Learned estimates of DFT results for real and hypothetical materials:

compound	space group	theory	remark	result
P-3m1 MgAl2C2 (0001)/F-43m AlP (110)	-	ML-r2SCAN+rVV10 with HSE06 band edges	-	valence-band offset (MgAl2C2 minus AlP) 0.83 eV
Ti5Fe4Au	P4/mmm	ML-r²SCAN	-	plasma energy ħω_p (r2SCAN) 3.86 eV
GaN/a-Al0.7Sc0.3O1.5 interface	-	ML-r2SCAN with hybrid band edges	a learned potential made the glass; this method failed a lab check	conduction-band offset (Al0.7Sc0.3O1.5 minus GaN) 2.37 eV
Sr2CaS3	Immm	ML-r2SCAN and r2SCAN+rVV10	-	high-frequency relative permittivity 4.41
KV3Mo2O14 (potassium vanadium molybdenum oxide)	Cm, No. 8	ML-HSE06	-	estimated band-gap energy 3.05 eV
LaRh deposited on a-ZrO2	-	ML-r²SCAN	a learned potential made the glass; this method failed a lab check	Φm,eff 3.59 eV
Ba8Cu8B7C	Amm2	ML-r²SCAN	-	estimated band-gap energy 0.00 eV
Fm-3m TiC (100) on Pnma YScO3 (001)	-	ML-r2SCAN+rVV10	this method failed a lab check	interface separation energy 1.65 J/m^2